Machine-learning estimates, not calculations

zinc-blende GaAs (F-43m), Be replacing a Ga atom paired with Mo at a Ga site by ML-HSE06 -> binding energy of the complex formed via Be_Ga(-1) + Mo_Ga(0) → Be_Ga–Mo_Ga(-1) 0.06 eV
wurtzite GaN (P63mc), vacant N site next to a K atom at an interstitial site by ML-HSE06 -> binding energy (positive if they attract) (v_N(-1) + K_i(+1) → v_N–K_i(0)) 1.34 eV
zinc-blende InP (F-43m), fluorine replacing a phosphorus atom paired with a hydrogen atom at an interstitial site by ML-estimated HSE06 -> binding energy for all-neutral constituents 1.59 eV
C (Fd-3m), Zn atom occupying a C site paired with a C atom at an interstitial site by ML-estimated HSE06 -> Fermi-level-dependent binding energy at mid-gap 3.76 eV
anatase (TiO2), one Ge atom in place of a host Ti atom and one Fe atom in an interstitial position side by side by ML-HSE06 -> pair binding energy at total charge +4 0.12 eV
2H-WS2 (P63/mmc), O_S-Y_W pair by ML-predicted HSE06 -> binding energy (positive if they attract) (Fermi level at mid-gap) 0.82 eV
Hf0.5Zr0.5O2 in hafnia's polar orthorhombic form, with Hf and Zr in alternate (001) planes, Sc on Zr's site next to a vacancy of Zr by ML-estimated HSE06 -> energy released by the reaction Sc_Zr(-1) + v_Zr(0) → Sc_Zr–v_Zr(-1) 0.32 eV
α-quartz SiO2, Nb on Si's site next to interstitial Li by ML-predicted HSE06 -> binding energy with the Fermi level at the valence band's top -0.93 eV
bulk hexagonal BN, O occupying one N site with a single P atom replacing B as its nearest neighbour by surrogate HSE06 -> energy gain upon O_N(+1) + P_B(+1) → O_N–P_B(+2) -1 eV
monoclinic ZrO2 (P21/c), As_O-Ni_i complex by estimated HSE06 -> binding energy for E_F pinned at the conduction band's bottom 0.49 eV
zinc-blende ZnS, nearest-neighbor pair of a Cu atom at an interstitial site and substitutional Ta on the Zn sublattice by ML-estimated HSE06 -> binding energy for E_F pinned at the conduction band's bottom 0.3 eV
rock-salt MgO, Zr substituting for Mg beside Ti at a Mg site by ML-estimated HSE06 -> equilibrium binding energy at the conduction band's bottom 0.56 eV
wurtzite AlN (P63mc), Ti at an Al site paired with a Na_i interstitial by estimated HSE06 -> equilibrium binding energy at the valence band's top -0.44 eV
crystalline InGaZnO4, with Ga and Zn ordered in rows, interstitial H beside a Ta_Zn substitution by estimated HSE06 -> neutral binding energy -0.16 eV
3C-SiC (F-43m), first-neighbour pair formed by a single Zn atom replacing C and Hf substituting for C by estimated HSE06 -> binding energy for all-neutral constituents 1.85 eV
monoclinic HfO2, 1NN complex of B at a site normally held by Hf with the Cr_i defect by ML-HSE06 -> complex binding energy for total charge -3 1.59 eV